{"compound": "Zr (10-11) [P6_3/mmc] covered by Ti3AlN (110) [Pm-3m]", "method": "ML-r2SCAN+rVV10", "remark": "this method failed a lab check", "work of separation W_sep [J m-2]": 4.0}
{"compound": "amorphous Si64Mg20Zr16 oxynitride with 60% N", "method": "ML-r2SCAN with HSE06's shift", "remark": "a learned potential made the glass; this method failed a lab check", "predicted Eg (Tauc) [eV]": 3.8}
{"compound": "strontium lanthanum oxide (Sr2La2O5)", "space_group": "No. 11", "system": "strontium on the lanthanum site (Sr_La)", "method": "ML-r2SCAN with HSE06 band edges", "remark": "further charges may be stable", "(1-/0) level relative to the valence band maximum [eV]": 0.9}
{"compound": "Sn (100) contact to monolayer HfSe2", "method": "ML-r2SCAN+rVV10 with HSE06 band edges", "remark": "this method failed a lab check", "n-type Schottky barrier [eV]": 0.2}
{"compound": "amorphous Si83Mg17 oxide", "method": "an ML model of a learned potential", "specific mass [g/cc]": 2.3}
{"compound": "tin iron sulfide (SnFe2S4)", "space_group": "No. 12", "method": "ML-PBEsol", "resistivity ρ at 300 K [micro-ohm cm]": 121}
{"compound": "junction between In0.8125Ga0.1875As and In0.4375Ga0.5625As0.75P0.25 on a (001) InP substrate", "method": "ML-HSE06 + SOC", "remark": "this method failed a lab check", "valence-band edge of In0.8125Ga0.1875As above that of In0.4375Ga0.5625As0.75P0.25 [eV]": 0.1}
{"compound": "Zr3Si", "space_group": "Pm-3n", "method": "ML-PBEsol + SOC", "resistivity ρ at 300 K [micro-ohm cm]": 79}
{"compound": "P63mc CdS(10-10) on I4/mmm Tb2O2Te(102), fit 2", "method": "ML-r2SCAN+rVV10 with HSE06 band edges", "remark": "4f levels left out", "valence-band edge of CdS above that of Tb2O2Te [eV]": -1.4}
{"compound": "junction between Si0.25Ge0.75 and In0.625Al0.375P on a (001) Al0.1875Ga0.8125Sb substrate", "method": "ML-HSE06 + SOC", "remark": "this method failed a lab check", "conduction-band edge of In0.625Al0.375P above that of Si0.25Ge0.75 [eV]": 0.7}
{"compound": "As (01-12) contact to monolayer GaTe", "method": "ML-r2SCAN+rVV10", "unrelaxed work of separation W_sep [J m-2]": 0.3}
{"compound": "CoAl (110)/andalusite-type Al2SiO5 (101) stack", "method": "ML-r2SCAN+rVV10", "remark": "this method failed a lab check", "work of separation W_sep [J m-2]": 0.9}
{"compound": "scandium aluminum hafnium nitride (Sc2AlHf2N3)", "space_group": "No. 194", "method": "ML-r2SCAN", "bulk modulus [GPa]": 181}
{"compound": "magnesium titanium oxide (Mg4Ti3O10)", "space_group": "No. 61", "method": "ML-r2SCAN", "lattice contribution to the thermal conductivity at 300 K (directional average, single isotope per element, r2SCAN + BTE) [W/(m K)]": 2.9}
{"compound": "calcium monoselenide", "space_group": "No. 225", "system": "(100) face", "method": "ML-r2SCAN+rVV10", "E_vac − E_VBM [eV]": 5.0}
{"compound": "junction between In0.3125Al0.125Ga0.5625P and In0.3125Ga0.6875As0.5625P0.4375 on a (001) In0.625Ga0.375P substrate", "method": "ML-HSE06 + SOC", "remark": "this method failed a lab check", "valence-band edge of In0.3125Al0.125Ga0.5625P above that of In0.3125Ga0.6875As0.5625P0.4375 [eV]": -0.3}